A dilute solid solution of zirconium in hexagonal Zn (zinc metal) (space group P63/mmc, No. 194) was studied in ML-r2SCAN meta-GGA, where its dissolution energy from the elemental solute equals -0.4 eV.